Surrogate-model predictions

formula	functional	remark	work of separation W_sep [J/m^2]
Os (0001) on a C-terminated Ti₃AlC (001) (antiperovskite type) substrate	ML-estimated r2SCAN+rVV10	this method has passed no lab check, and failed one on pairs that react	4.67
rhombohedral Sb (0001)/rhombohedral MoS₂ (0001) stack	ML-estimated r2SCAN+rVV10	this method failed a lab check: work of separation	0.28
F-43m LiAlGe(110) on P63mc InN(11-20)	ML-estimated r2SCAN+rVV10	-	1.62
Im-3m K(111) on R-3m Ti5Al2C3(0001)	ML-estimated r2SCAN+rVV10	-	0.85
Pm-3m MgAu(110) on Ibam SiS2(110)	ML-estimated r2SCAN+rVV10	this method failed a lab check: work of separation	0.28
cubic Ni₃Ge (111)/cubic BaF₂ (110) stack	ML-estimated r2SCAN+rVV10	this method failed a lab check: work of separation	0.45
tetragonal MoB (001)/body-centered cubic Ta (100) stack	ML-estimated r2SCAN+rVV10	-	5.11
Ibam SiSe2(010) on Pm-3m BaSnO3(100)	ML-estimated r2SCAN+rVV10	-	0.39